Estimates, from a fitted model

# ML-estimated band gap energy [eV]; ML-estimated volume per atom [Å³/atom]; ML-estimated total thermal conductivity [W/(cm K)]; ML-estimated modulus of compression [GPa]
Ba2ScVO6 = 2.54 13.7 0.038 140
K3GdP2S8 = 3.24 26 0.009 22
RbLaGeSe4 = 2.48 31 0.008 21
CsPbI2.8Br0.2 = 1.81 45 0.0023 12
RbTa2.1Nb0.9Te2O12 = 3.65 15.3 0.015 65
Tl2MnGe3S8 = 2.39 24 0.009 28
Li2ZnSiTe4 = 1.88 28 0.023 31
Nd0.3Ho0.7N = 1.57 15.1 0.044 170
Si0.03Ge0.97AsTe = 0.90 27 0.015 31
Li0.25Na0.75Br = 6.88 25 0.014 21
Mn7Sb10Br8S18 = 1.73 24 0.010 29
Rb2SrNb2O7 = 3.43 15.3 0.015 80
BaNiRh3O9 = 0.48 12.2 0.025 140
Cd0.03In0.95Te0.05As0.97 = 0.56 28 0.076 58
Cs2Lu0.67AgSb0.33F6 = 4.50 19.2 0.0054 44
RuSe1.805S0.095 = 0.90 17.3 0.080 150